Estimates, from a fitted model

For each compound: ML-estimated band gap [electron volts]; ML-estimated ε_∞
MoSe1.77Te0.23: 1.43 13.9
CsCa2YTa4O14: 3.99 3.95
N0.37P0.63: 1.40 7.1
KAg5(PS4)2: 2.56 5.6
InTa2NO5: 2.76 5.5
GaN0.92P0.08: 2.93 5.5
NaHo2Ag3Te5: 1.15 8.9
SrIr4In2Sn4: 0.16 20.5
Cd4RuSe4Te2: 1.04 8.7
O0.87Se0.13: 3.92 2.64
NaTi2BiS6: 1.06 9.3
Cd2Pb0.98Ca0.02O4: 2.00 5.5
P21 BaSeMo2O9: 3.11 4.36
Sr2P1.5V1.5Se5O18: 2.71 3.56
ZnAl2S3.4Se0.6: 3.83 4.91
Rb3Ta9(TeO8)4: 3.77 4.16